Estimates, from a fitted model

For each compound: ML-estimated enthalpy of formation from the elements [eV/at.]; ML-estimated atomic volume [Å³]; ML-estimated thermal conductivity λ [W/(m K)]; ML-estimated modulus of compression [GPa]
W0.89Re0.11 = -0.02 15.69 48.5 330
Co7C3 = 0.09 9.25 8.7 240
AgTbO2 = -2.49 16.72 5.5 110
Co0.258Mn0.602Te (P63/mmc) = -0.41 23.3 3.13 38
V2PGa = -0.62 13.99 19.8 150
TiPd2Sb = -0.68 16.39 8.7 140
Nb2ZnBi2Se9 = -0.62 25.1 0.73 41
Pt3Si = -0.59 14.41 5.4 240
Rb2NaLuCl6 = -2.44 29.1 0.99 22
NiSn3 = -0.19 21.1 31.0 80
Ag5BiC3O7 = -0.76 14.11 0.60 51
Cu3S2 = -0.27 15.57 2.74 90
monoclinic ZnGeO3 (zinc metagermanate) (C2/c) = -1.91 11.57 6.2 100
Eu2F0.2H5.8Mg = -0.68 12.08 4.65 43
Ti4S7 = -1.50 18.61 3.41 55
Sc2Se3 (scandium sesquiselenide) = -1.91 23.9 2.88 56
Ni2Ge (dinickel germanide) = -0.31 11.61 22.0 180
BaNa3Nb3F20 = -3.37 15.68 1.19 21
Pd2V2O7 = -1.70 13.31 5.5 49
BaCe2C3 = -0.39 21.6 4.49 59
Ca2ZnMoO6 = -2.60 11.66 2.32 140
La2ReO5 = -3.08 14.68 3.10 140
BaCd2 = -0.32 31.3 10.1 28
orthorhombic RbIF2 (Pnma) = -1.95 23.9 0.84 17